Surrogate-model predictions

surrogate r2SCAN+rVV10 predicts that a TbZn(110) [Pm-3m]/Ni$_2$B(211) [I4/mcm] junction has a work of separation W$_{sep}$ of 3.39 J/m2.